However they are worded, all statements below give machine-learned estimates of the named method's results, not calculations or measurements. Some random noise has been added.

This section concerns a film of Pt(001) on ZnO(10-10) (wurtzite structure) with 7.2 atoms/nm² of S at the interface (remark: not checked against measurements), whose work of separation (relaxed, with the impurity staying on whichever surface gives the lower energy) in surrogate r2SCAN is about 0.19 J/m².
Entry for Mo(110) bonded to B-type pentoxide-type Nb2O5(111) with Si at 11.9 atoms per nm² in between (remark: not checked against measurements): surrogate r2SCAN relaxed separation work = 0.7 J/m².
Applied to TiN(001) on MnP-type PtSi(011) with 5.1e14 H atoms per square centimetre between them (remark: this method has passed no lab check, and failed one on pairs that react), surrogate r2SCAN+rVV10 gives the work of separation (relaxed, with the impurity staying on whichever surface gives the lower energy) as 0.88 J/m2.
With surrogate r2SCAN, the relaxed interfacial work of separation for the Pt(111)/WO3(010) (monoclinic tungsten trioxide structure) junction incorporating 1.3e15 B atoms per square centimetre (remark: not checked against measurements) is about 1.0 J/m².
Evaluating the relaxed work of separation (cost per unit area of detaching the film, with the impurity on the more favourable face) for the Ag(111)-on-Fe2P-type Pd2Si(11-21) interface carrying C impurities at 1.1e15 cm⁻² (remark: this method has passed no lab check, and failed one on pairs that react) with surrogate r2SCAN+rVV10 gives 1.0 J/m2.
According to surrogate r2SCAN+rVV10, the relaxed work of separation (impurity left on the energetically preferred surface) for the interface between Ag(111) and tetragonal zirconia-type HfO2(101) containing Zr at an areal density of 13.4 nm^-2 (remark: this method failed a lab check: a work of adhesion's change between two substrates) equals 2.66 J/m2.
The entry for the interface between Zn(0001) and B-ended W2B(001) (CuAl2 structure) containing N at an areal density of 7.6 nm^-2 (remark: this method has passed no lab check, and failed one on pairs that react) records the surrogate r2SCAN+rVV10 relaxed interfacial work of separation as 1.49 J/m².
Surrogate r2SCAN+rVV10 | a film of Ag(001) on anti-rutile-type Ti2N(101) with C at a dose of 8.2e14 cm^-2 at the interface (remark: this method has passed no lab check, and failed one on pairs that react) | relaxed adhesion energy (work per area to split the interface, minimized over which surface keeps the impurity) | 1.45 J/m2
Within surrogate r2SCAN+rVV10, the relaxed work of separation for the Au(111)/baddeleyite-type HfO2(-111) interface after the addition of 0.92 ML of B (remark: this method failed a lab check: a work of adhesion's change between two substrates) comes to 1.4 J/m2.
With the surrogate r2SCAN+rVV10 functional, the relaxed separation energy per unit area for NiAl(110) on YB2(10-11) (aluminium diboride structure) with S at 8.4 atoms per nm² trapped beneath the film (remark: this method has passed no lab check, and failed one on pairs that react) works out to 1.3 J/m².
With the surrogate r2SCAN functional, the work of separation (relaxed separated slabs minus the joined interface, per unit area, with the impurity on its preferred side) for baddeleyite-type ZrO2(111) covered first with O at 0.75 monolayer coverage and then with Cr(110) (remark: not checked against measurements) works out to 0.73 J/m².
